Output of a DFT surrogate for materials that may not exist:

crystal	space group	method	maximum local magnetic moment [Bohr magnetons]
Sc6Rh2Ru	Immm	ML-DFT-r2SCAN	0.11
NaFe2O5	Cmcm, #63	ML-DFT-r2SCAN	3.0